ML-DFT (r2SCAN) gives W5Pd8 (P63/mmc, #194) a C44 of 83 GPa.
ML-DFT (r2SCAN) gives ScPd2Ga (P63/mmc, #194) a C44 of 34 GPa.